Estimates, from a fitted model

compound | ML-estimated band gap [eV]
TlCl3 3.41
monoclinic Ba2Mn0.16As1.84Se5 (P2_1) 1.40
ZrLiNaS3 2.62
MnO0.7F0.3 4.02
Ba0.9Mn0.1S 3.00
CuAuO4 1.20
Tl0.83Rb0.17S2 1.95
hexagonal In2Se2.94Te0.06 (P6_1) 1.77
BaPdBr4O12 2.25
monoclinic SnIn2Cl6O (P2_1/c) 3.53
Li1.9Na0.1SnO3 4.83
Rb2LiYCl6 7.24
CeSeF (P4/nmm) 2.02
Xe0.98Ca0.02 8.85
Bi4PbSe4S3 0.42
Cs2YbCl5 3.82